Machine-learning estimates, not calculations

| formula | method | remark | work of separation [J/m²] |
|---|---|---|---|
| tetragonal MoSi2(101)/tetragonal Zr2Si(211) interface | ML-predicted r²SCAN+rVV10 | - | 3.66 |
| cubic ZrRh3(110)/tetragonal Mo5Si3(110) interface | ML-predicted r²SCAN+rVV10 | - | 4.74 |
| Mg-terminated KMgF3(001) (cubic perovskite type) covered by Cu(001) | ML-predicted r²SCAN+rVV10 | this method failed a lab check: a work of adhesion's change between two substrates | 0.5 |
| B2 YAg(111)/CsCl-type YbIn(111) interface | ML-predicted r²SCAN+rVV10 | - | 2.82 |
| Im-3m Ra(100) on Fd-3m YPt2(100) | ML-predicted r²SCAN+rVV10 | - | 2.17 |
| I41/a ZrGeO4(112) on I-42d ZnSnSb2(101) | ML-predicted r²SCAN+rVV10 | - | 0.96 |
| cubic Pd3Sn(110)/bcc Nb(110) interface | ML-predicted r²SCAN+rVV10 | - | 4.01 |
| Fm-3m Co(110) on P-1 HfZrO4(001) [baddeleyite (001)] | ML-predicted r²SCAN+rVV10 | this method failed a lab check: work of separation | 1.64 |
| orthorhombic HfSi2(021)/hexagonal Zr5Al3C(10-10) interface | ML-predicted r²SCAN+rVV10 | - | 3.19 |
| cubic Mg2Sn(111)/cubic Rb2TeCl6(111) interface | ML-predicted r²SCAN+rVV10 | - | 0.65 |
| cubic GaAs(110)/rhombohedral CuRhO2(01-12) interface | ML-predicted r²SCAN+rVV10 | - | 1.19 |
| tetragonal MnAl(001)/cubic NiAl(110) interface | ML-predicted r²SCAN+rVV10 | - | 3.51 |
| cubic HoTl(110)/fcc Cu(100) interface | ML-predicted r²SCAN+rVV10 | - | 2.66 |
| cubic Co2MnGa(110)/cubic Cu3NbSe4(110) interface | ML-predicted r²SCAN+rVV10 | this method failed a lab check: work of separation | 1.5 |
| P63/mmc Ti2InN(0001) on Fd-3m YNi2(111) | ML-predicted r²SCAN+rVV10 | - | 3.46 |
| InTaO4(010) (wolframite type) covered by Ca(111) | ML-predicted r²SCAN+rVV10 | this method failed a lab check: a work of adhesion's change between two substrates | 2.64 |
| orthorhombic ScGe2(021)/rhombohedral RbLaSe2(0001) interface | ML-predicted r²SCAN+rVV10 | this method failed a lab check: work of separation | 0.32 |
| cubic TbHg(111)/orthorhombic BaSi2O5(100) interface | ML-predicted r²SCAN+rVV10 | this method failed a lab check: work of separation | 1.13 |
| NiAs-type RhTe(10-10)/hexagonal perovskite Ba5Ta4O15(0001) interface | ML-predicted r²SCAN+rVV10 | this method failed a lab check: work of separation | 0.32 |
| P4/mbm Mo3B2(100) on Pm-3m TiRu(100) | ML-predicted r²SCAN+rVV10 | - | 5.92 |
| tetragonal Zr5Te4(110)/orthorhombic CrB(111) interface | ML-predicted r²SCAN+rVV10 | - | 1.73 |
| Fe(110) on NbC(110) (rock salt structure) | ML-predicted r²SCAN+rVV10 | this method has passed no lab check, and failed one on pairs that react | 4.53 |
| cubic SnTe(111)/orthorhombic YCuS2(001) interface | ML-predicted r²SCAN+rVV10 | - | 0.38 |
| tetragonal Ti5Si4(100)/hexagonal Hf2S(0001) interface | ML-predicted r²SCAN+rVV10 | - | 3.77 |